- Mg2Sn0.98Ge0.02: ML-estimated C_12 ~ 18.6 gigapascals
- PbMg0.11Nb0.89O3: ML-estimated C_12 ~ 24.1 gigapascals